Estimates from a network trained on simulations (not simulated directly)

Calculations on BaTh2Pa2PbO12 (space group P2/c) with ML-HSE yield an estimated band gap Eg of 3.40 eV.

With ML-HSE, we obtain for tetragonal Zn9Be3Pa4S24 (space group P-4m2) an estimated band gap Eg of 0.71 eV.

With ML-HSE, we obtain for orthorhombic BrF5 (space group Cmc21) an estimated band gap Eg of 5.62 eV.

With ML-HSE, we obtain for orthorhombic Ge11S14 (space group Amm2) an estimated band gap Eg of 1.58 eV.

Calculations on tetragonal Bi5Sn3Tb (space group P4/mmm) with ML-HSE (remark: 4f levels left out) yield an estimated band gap Eg of 0.00 eV.

With ML-DD-RSH-CAM with spin-orbit coupling, we obtain for monoclinic TiCu2Se3 (space group C2/m) an estimated band gap Eg of 0.95 eV.

With ML-HSE06+D3, we obtain for orthorhombic GaK2AsTe (space group Pbam) an estimated band gap Eg of 1.61 eV.

Calculations on orthorhombic RuSrO4 (space group P2221) with ML-HSE yield an estimated band gap Eg of 2.31 eV.

With ML-evGW0, we obtain for CuSe (space group F-43m) an estimated band gap Eg of 0.23 eV.

Calculations on orthorhombic Cr2NdNS3 (space group Imm2) with ML-HSE (remark: 4f levels left out) yield an estimated band gap Eg of 1.42 eV.

With ML-HSE, we obtain for orthorhombic Nb4YGe6 (space group Cmcm) an estimated band gap Eg of 0.00 eV.

Calculations on triclinic Mo2La3O10 (space group P1) with ML-HSE yield an estimated band gap Eg of 1.68 eV.